compound	space group	system	method	result
monoclinic GeIrTe4	P21/c	(011) face	ML-r2SCAN	surface energy 0.4 J/m²
monoclinic ErCdB5O10	P21/c	-	ML-r2SCAN	formation energy -2.7 eV per atom
hexagonal Ho2InSi3	P63/mmc	-	ML-r2SCAN	formation energy -0.6 eV per atom
hexagonal In2Tc3Ge	P63/mmc	-	ML-PBEsol	shear modulus 59 GPa
orthorhombic LaRh2	Cmce	paired La-on-Rh and Rh-on-La antisites, charge: 0	ML-r²SCAN+rVV10	energy to exchange two nearby atoms 3.0 eV
hexagonal ZrP	P63/mmc	-	ML-r2SCAN	resistivity at 300 K 30 μΩ cm
Al4SbAs3	P-43m	Al migration by the vacancy mechanism, charge: 3, path: the easiest	ML-r²SCAN+rVV10 on a learned potential's paths	migration barrier 1.6 eV
orthorhombic BiMgO3	Pnma	(101) face	ML-r2SCAN	work function 5.1 eV